Calculated results with some random noise added

With approximate HSE06, we obtain for a vacancy on the gallium sublattice neighboring interstitial hydrogen in InGaZnO4 (P2/m) (alloy with ordered site occupancy) (remark: the host may rearrange around v_Ga–H_i(0); the host may rearrange around v_Ga(0); v_Ga can rearrange into a lower defect) an association energy for neutral defects (positive means attraction) of 3.28 eV. Calculations on silicon on the lanthanum site neighboring zirconium on the lanthanum site in A-La2O3 with approximate HSE06 yield an association energy for (Si_La-Zr_La)²⁺ formed from Si_La¹⁺ + Zr_La¹⁺ (positive means attraction) of 0 eV.